Surrogate-model predictions for known or invented materials (not calculations)

Q: What does ML-HSE06 on a learned potential's paths give for Ta diffusion via vacancies in Ba2TaO5 [Pnma] (ion charge: 2, path: the easiest)?
A: The diffusion barrier is 2.06 eV.

Q: What does ML-r²SCAN on a learned potential's paths give for Mg diffusion via vacancies in YMg5 [P4/mmm] (path: the easiest)?
A: The diffusion barrier is 0.34 eV.

Task: estimate the ML-r²SCAN on a learned potential's paths result for Mg migration by the vacancy mechanism in MgSnP2 [P-4m2] (charge: 3, path: the easiest).
Answer: diffusion barrier 1.17 eV

Q: What does ML-r²SCAN on a learned potential's paths give for Mo migration by the interstitial mechanism in Mo3Zr [Pm-3n] (path: the easiest)?
A: The diffusion barrier is 0.28 eV.

Task: estimate the ML-r²SCAN on a learned potential's paths result for Cu migration by the interstitial mechanism in Cu3Ag [P63/mmc] (path: the easiest).
Answer: diffusion barrier 0.12 eV

Task: estimate the ML-r²SCAN on a learned potential's paths result for O diffusion via vacancies in Sr3Zn2O5 [Fm-3m] (ion charge: -2, path: the easiest).
Answer: diffusion barrier 0.82 eV

Q: What does ML-HSE06 on a learned potential's paths give for Mg diffusion via vacancies in MgCa2TeO6 [C2/c] (ion charge: 2, path: the easiest)?
A: The diffusion barrier is 2.27 eV.

Q: What does ML-r²SCAN+rVV10 on a learned potential's paths give for Te diffusion via vacancies in Pt5PdTe12 [Pnma] (path: the easiest)?
A: The diffusion barrier is 1.55 eV.